None of the values below was calculated or measured; each is a machine-learned estimate of what the named method would yield. Some random noise has been added.

We report the ML-estimated hybrid DFT (HSE06) cluster binding energy (isolated neutral vacancy and dopants minus the neutral cluster) for a vacancy decorated with two As and two C on adjacent substitutional sites in Si as 4.58 eV.
The ML-estimated hybrid DFT (HSE06) functional places the binding energy (neutral defects, positive means attraction) for the Cr_i–Fe_i pair in zinc blende SiGe (an ordered alloy) at about 1.15 eV.
Evaluating the cluster binding energy (isolated neutral vacancy and dopants minus the neutral cluster) for a vacancy with two Sn and one Se on neighbouring lattice sites in diamond cubic elemental silicon with ML-estimated hybrid DFT (HSE06) gives 4.5 eV.
Note on a bismuth–vacancy defect pair (Bi_Si–V_Si) in zinc-blende GeSi (ordered alloy structure): binding energy of the complex (positive if bound) for neutral pair from neutral constituents with ML-estimated hybrid DFT (HSE06) is 1.8 eV.
System: the (Sc_Si + Feᵢ) complex in silicon-I; functional: ML-estimated hybrid DFT (HSE06); E_b (neutral defects, energy cost of separating the pair): 2.04 eV.
Going by ML-estimated hybrid DFT (HSE06), the pair binding energy for neutral defects (positive if bound) for a defect pair of a Zr-for-Ge substitution and a Cr interstitial in zinc-blende SiGe (ordered alloy) should be 1.24 eV.
